Values estimated by a neural network (not simulated directly)

Q: What does ML-r2SCAN+rVV10 give for Re(0001) on CaTiO3(001) (orthorhombic perovskite structure) (remark: this method failed a lab check)?
A: The ideal work of separation (W$_{sep}$) is 1.49 J/m^2.

Q: What does ML-r2SCAN+rVV10 give for a film of Ir(111) on corundum-type Ga$_2$O$_3$(01$\bar{1}$2) (remark: this method failed a lab check)?
A: The ideal work of separation (W$_{sep}$) is 1.80 J/m^2.

Task: estimate the ML-r2SCAN+rVV10 result for a film of Ag(001) on LaPO$_4$(010) (remark: this method failed a lab check).
Answer: ideal work of separation (W$_{sep}$) 0.51 J/m^2

Task: estimate the ML-r2SCAN+rVV10 result for a film of Re(0001) on AlPO$_4$(10$\bar{1}$2) (remark: this method failed a lab check).
Answer: ideal work of separation (W$_{sep}$) 1.04 J/m^2

Q: What does ML-r2SCAN+rVV10 give for a film of W(110) on RhSi(001) (remark: this method failed a lab check)?
A: The ideal work of separation (W$_{sep}$) is 4.37 J/m^2.

Task: estimate the ML-r2SCAN+rVV10 result for a film of Pd(111) on HfN(110) (remark: this method failed a lab check).
Answer: ideal work of separation (W$_{sep}$) 4.25 J/m^2

Task: estimate the ML-r2SCAN+rVV10 result for a film of Tl(0001) on BaO-terminated BaTiO$_3$(001) (remark: this method failed a lab check).
Answer: ideal work of separation (W$_{sep}$) 0.43 J/m^2

Task: estimate the ML-r2SCAN+rVV10 result for a film of Co(0001) on Nb$_2$C(01$\bar{1}$1) (remark: this method failed a lab check).
Answer: ideal work of separation (W$_{sep}$) 3.97 J/m^2

Task: estimate the ML-r2SCAN+rVV10 result for a film of Au(111) on Mo-terminated Mo$_3$Si(001) (remark: this method failed a lab check).
Answer: ideal work of separation (W$_{sep}$) 3.01 J/m^2

Task: estimate the ML-r2SCAN+rVV10 result for a film of CuPd(110) on IrSi(011) (remark: this method failed a lab check).
Answer: ideal work of separation (W$_{sep}$) 3.41 J/m^2

Task: estimate the ML-r2SCAN+rVV10 result for Pd(001) on CuAlO2(01−12) (delafossite structure) (remark: this method failed a lab check).
Answer: ideal work of separation (W$_{sep}$) 1.45 J/m^2

Task: estimate the ML-r2SCAN+rVV10 result for a film of Ag(001) on WC-terminated W$_2$C(110) (remark: this method failed a lab check).
Answer: ideal work of separation (W$_{sep}$) 2.44 J/m^2